ML estimates for materials that may not exist (not simulated directly)

With ML-RPBE, we obtain for the (10-11) surface of TiRh6Sr4 (P-6m2) an adsorption energy of CO calculated with the RPBE functional of -2.43 eV.
Calculations on Ag(001) on YAlO3(100) (orthorhombic perovskite structure) with ML-r2SCAN+rVV10 with HSE06 band edges yield an n-type SBH of 3.28 eV.
Calculations on CaAs$_{2}$Se$_{4}$ (C2, monoclinic) with ML-r2SCAN (remark: without LO-TO splitting) yield an ω$_{max}$(Γ) of 268 cm-1.
With an ML model of a learned potential, we obtain for AlO$_{1.091}$N$_{0.273}$ glass a density (d) of 2.97 g cm⁻³.
Calculations on lithium tetrathioantimonate (Pmn2$_{1}$, orthorhombic) with ML-r2SCAN and r2SCAN+rVV10 yield a static dielectric constant ε$_{0}$ of 6.6.
With ML-r2SCAN+rVV10 with HSE06 band edges, we obtain for substitutional P on the S site (P$_\text{S}$) in GaCd$_{2}$LiS$_{4}$ (I-42m, tetragonal) (remark: further charges may be stable) an E(0/-) - E$_{VBM}$ of 1.40 eV.
Calculations on Zn4Pb3Si3O13 (P-43n) (temperature: 300) with ML-r2SCAN yield an isotopically pure average lattice thermal conductivity at 300 K (r2SCAN, BTE) of 1.13 W/m-K.
Calculations on Co$_{46}$P$_{31}$Si$_{23}$ glass with ML-r2SCAN (remark: a learned potential made the glass) yield a mass per unit volume of 6.03 g cm⁻³.
With ML-r2SCAN with HSE06's shift, we obtain for amorphous Pb73Te14Zr13 oxide (remark: a learned potential made the glass; this method failed a lab check) a predicted optical band gap (Tauc) of 2.91 eV.
Calculations on copper cadmium germanium sulfide (I-42m, tetragonal) (absolute temperature 300 K) with ML-r2SCAN+rVV10 yield a lattice thermal conductivity without isotope scattering of 5.0 W/m-K.
With ML-r2SCAN+rVV10, we obtain for Zr$_{16}$S$_{59}$Se$_{25}$ glass (remark: a learned potential made the glass) a mass per unit volume of 3.31 g cm⁻³.
Calculations on zinc gallium telluride (I-42m, tetragonal) with ML-r2SCAN (remark: without LO-TO splitting) yield an ω$_{max}$(Γ) of 216 cm-1.
With ML-r2SCAN, we obtain for SnIn$_{4}$Al$_{12}$Ge$_{3}$Te$_{4}$As$_{8}$ (P-1, triclinic) a predicted electronic band gap of 0.92 eV.
With ML-r2SCAN+U+rVV10, we obtain for CaCu2O3 (Cmmm) (remark: without LO-TO splitting) an ω$_{max}$(Γ) of 634 cm-1.
With ML-r2SCAN, we obtain for sulfur in titanium at 900 K a grain-boundary segregation free energy ΔG$_{seg}$ of -0.47 eV.
Calculations on the P2$_{1}$3 OsSi(100)/P4mm BaTiO$_{3}$(100) interface with ML-r2SCAN+rVV10 with HSE06 band edges yield a VBO (OsSi − BaTiO$_{3}$) of 2.93 eV.